Rough figures, taken from calculations and perturbed at random

Crystal & Space group & System & Functional & Remark & Result \\
\hline
indium phosphide & - & scandium–vacancy pair moving on the indium sublattice, -3 charge state & approximate HSE06 & - & migration barrier (in all three dimensions) 1.81 eV \\
aluminum nitride & - & oxygen–titanium defect pair (O_{N}–Ti_{Al}) & approximate HSE06 & - & transition level above valence band (0/-1) 5.2 eV \\
sinoite (disilicon dinitride oxide) & - & aluminum–vacancy defect pair (Al_{Si}–V_{N}) & approximate HSE06 & Al_Si–v_N can rearrange into a lower defect; v_N can rearrange into a lower defect & binding energy (positive if they attract) (Al_Si(-1) + v_N(+1) → Al_Si–v_N(0)) 1.84 eV \\
β-silicon nitride & - & carbon–titanium defect pair (C_{N}–Ti_{Si}) & approximate HSE06 & - & binding energy (positive if they attract) (C_N(-1) + Ti_Si(-1) → C_N–Ti_Si(-2)) -0.95 eV \\
m-zirconia & - & germanium–nitrogen defect pair (Ge_{Zr}–N_{O}) & approximate HSE06 & - & transition level above valence band (+3/+1) 1.99 eV \\
low quartz (silica) & - & germanium–sulfur defect pair (Ge_{Si}–S_{O}) & approximate HSE06 & the host may rearrange around Ge_Si–S_O(-2) & binding energy (positive if they attract) (Ge_Si(-1) + S_O(0) + e⁻ → Ge_Si–S_O(-2)) 2.05 eV \\
bulk 2H-tungsten disulfide & - & diffusion of interstitial potassium, +1 charge state & approximate HSE06 & r2SCAN's barrier changed by -0.36 eV from the smaller supercell to the larger, so it may not be converged in the cell's size & migration barrier (within the (0 0 1) plane) 1.13 eV \\
cubic yttrium oxide & - & fluorine–vacancy defect pair (F_{O}–V_{Y}) & approximate HSE06 & the host may rearrange around F_O–v_Y(+2); the host may rearrange around F_O–v_Y(+1) & transition level above valence band (+2/+1) 1.37 eV \\
monoclinic hafnium oxide & P2_1/c, No. 14 & calcium–titanium defect pair (Ca_{Hf}–Ti_{Hf}) & approximate HSE06 & the host may rearrange around Ca_Hf–Ti_Hf(0); the host may rearrange around Ca_Hf(0) & binding energy (positive if they attract) (Ca_Hf(0) + Ti_Hf(0) → Ca_Hf–Ti_Hf(0)) 0.37 eV \\
gallium nitride & - & cadmium–cadmium defect pair (Cd_{Ga}–Cd_{Ga}) & approximate HSE06 & - & binding energy (positive if they attract) (Cd_Ga(-1) + Cd_Ga(0) → Cd_Ga–Cd_Ga(-1)) 0.65 eV \\
monoclinic HZO & Pc, No. 7 & nitrogen–yttrium defect pair (N_{O}–Y_{Zr}), ordered alloy structure & approximate HSE06 & - & binding energy (positive if they attract) (N_O(+2) + Y_Zr(-1) → N_O–Y_Zr(+1)) -0.02 eV \\
aluminum arsenide & - & oxygen–hydrogen defect pair (O_{As}–H_{i}) & approximate HSE06 & - & transition level below conduction band (+2/0) 1.7 eV \\
ordered zinc-blende SiGe & - & diffusion of interstitial vanadium, neutral, unpaired electrons: 1 & approximate r2SCAN & If the spin changes on the way, to 5 unpaired electrons, the barrier in r2SCAN could be as low as 0.89 eV; If the spin changes on the way, to 5 unpaired electrons, the barrier in HSE06 could be as low as 0.68 eV; If the spin changes on the way, to 3 unpaired electrons, the barrier in r2SCAN could be as low as 1.07 eV; If the spin changes on the way, to 3 unpaired electrons, the barrier in HSE06 could be as low as 0.86 eV & migration barrier (in all three dimensions) 1.46 eV \\
rutile germanium dioxide & - & vacancy on the germanium sublattice & approximate HSE06 & v_Ge(-4) may not be converged; v_Ge can rearrange into a lower defect & transition level above valence band (-3/-4) 1.95 eV \\
gallium arsenide & - & copper–indium defect pair (Cu_{Ga}–In_{Ga}) & approximate HSE06 & - & binding energy (positive if they attract) (between neutral defects) -0.29 eV \\
C & Fd-3m & Ge on C's site next to interstitial H & approximate HSE06 & - & binding energy (positive if they attract) (Ge_C(0) + H_i(-1) → Ge_C–H_i(-1)) -0.45 eV \\
ZnO & P63mc & Ru migration by the interstitial mechanism, wurtzite, charge +3, unpaired electrons: 1 & approximate r2SCAN & The search reached its limit of time before it had tried every likely hop, so a lower path is likelier than usual & migration barrier (in all three dimensions) 0.86 eV \\
rhombohedral lanthanum aluminate & - & hafnium–vacancy defect pair (Hf_{Al}–V_{Al}) & approximate HSE06 & the host may rearrange around Hf_Al–v_Al(+1) & binding energy (positive if they attract) (Hf_Al(+1) + v_Al(0) → Hf_Al–v_Al(+1)) -0.22 eV \\
4H-silicon carbide & - & carbon–sulfur defect pair (C_{Si}–S_{C}) & approximate HSE06 & C_Si–S_C can rearrange into a lower defect & transition level above valence band (+1/0) 2.65 eV \\
BN & P63/mmc & Si migration by the interstitial mechanism, hexagonal, charge +2 & approximate r2SCAN & - & migration barrier (within the (0 0 1) plane) 1.34 eV \\
zinc selenide & - & diffusion of interstitial nitrogen, neutral, unpaired electrons: 1 & approximate r2SCAN & - & migration barrier (in all three dimensions) 1.13 eV \\
gallium phosphide & - & diffusion of interstitial ruthenium, neutral, unpaired electrons: 2 & approximate r2SCAN & - & migration barrier (in all three dimensions) 0.7 eV \\
tetragonal tin monoxide & - & diffusion of interstitial potassium, +1 charge state & approximate HSE06 & - & migration barrier (within the (0 0 1) plane) 0.17 eV \\
diamond cubic Si & Fd-3m & Au on Si's site next to interstitial vanadium (V, which isn't a vacancy) & approximate HSE06 & - & binding energy (positive if they attract) (Fermi level at the conduction band's bottom) 1.84 eV \\
monoclinic gallium oxide & - & sulfur–oxygen defect pair (S_{O}–O_{i}) & approximate HSE06 & S_O–O_i(+2) has rearranged away from the named sites & binding energy (positive if they attract) (S_O(+2) + O_i(0) → S_O–O_i(+2)) 2.85 eV \\
bulk 2H-tungsten diselenide & - & diffusion of interstitial cobalt, neutral, unpaired electrons: 1 & approximate r2SCAN & At the lowest form or the saddle a carrier is only weakly bound, and spreads over much of the supercell & migration barrier (within the (0 0 1) plane) 0.97 eV \\
alpha-alumina & R-3c, No. 167 & calcium–nitrogen defect pair (Ca_{Al}–N_{O}) & approximate HSE06 & - & transition level above valence band (0/-1) 2.42 eV \\
2H-MoS2 & P63/mmc & W on Mo's site next to a vacancy of Mo & approximate HSE06 & W_Mo–v_Mo(-3) may not be converged & transition level below conduction band (-2/-3) 0.38 eV \\
hafnon (hafnium silicate) & - & oxygen divacancy (V_{O}–V_{O}) & approximate HSE06 & - & transition level above valence band (-2/-3) 6.67 eV \\
diamond-cubic Ge & Fd-3m & As on Ge's site next to a vacancy of Ge & approximate HSE06 & - & binding energy (positive if they attract) (As_Ge(+1) + v_Ge(-4) → As_Ge–v_Ge(-3)) 1.19 eV \\
zircon-type ZrSiO4 & - & diffusion of interstitial ruthenium, +2 charge state & approximate HSE06 & At the highest saddle the closed shell isn't the lowest electronic state; If the spin changes on the way, to 2 unpaired electrons, the barrier in r2SCAN could be as low as 1.82 eV; If the spin changes on the way, to 2 unpaired electrons, the barrier in HSE06 could be as low as 1.93 eV & migration barrier (along [0 0 1]) 2.33 eV \\
bixbyite indium oxide & - & nitrogen–zirconium defect pair (N_{O}–Zr_{In}) & approximate HSE06 & - & binding energy (positive if they attract) (N_O(-1) + Zr_In(+1) → N_O–Zr_In(0)) 0.1 eV \\